{"formula": "a-Al₀.₈Ca₀.₂O₁.₄ on a GaN substrate", "xc": "ML-r2SCAN with hybrid band edges", "remark": "a learned potential made the glass; this method failed a lab check", "electron barrier [eV]": 2.36}
{"formula": "In0.875Ga0.125As/Hg0.125Cd0.3125Mg0.5625Se on In0.125Al0.875Sb(001)", "xc": "ML-HSE06+SOC", "remark": "this method failed a lab check", "hole barrier from the first layer into the second [eV]": 1.05}